Surrogate-model predictions

According to ML-predicted HSE06, a pair made of a Te substitutional on N and a F substitutional on O in sinoite (disilicon dinitride oxide) has a pair binding energy for F_O′ + Te_N^{•} ⇌ (F_O-Te_N)^{×} (energy released on pairing) of 1.68 eV.

At the ML-HSE06 level, a pair made of a Si substitutional on Al and a P substitutional on Al in wurtzite aluminum nitride shows a pair binding energy for Fermi level in the middle of the gap (energy released on pairing) of -1.13 eV.